| formula | symmetry | theory | refractive index at long wavelengths |
|---|---|---|---|
| orthorhombic Be₃Cs₂GeP₄ | #21 | ML-r2SCAN+rVV10 shifted to the HSE06 gap | 2.69 |
| rhombohedral Au₃GaF₁₂ | #167 | ML-r2SCAN shifted to the HSE06 gap | 1.69 |
| hexagonal AuNaK₄P₂ | #194 | ML-r2SCAN shifted to the HSE06 gap | 2.44 |
| rhombohedral Tb(HCO₂)₃ | #160 | ML-r2SCAN shifted to the HSE06 gap | 1.71 |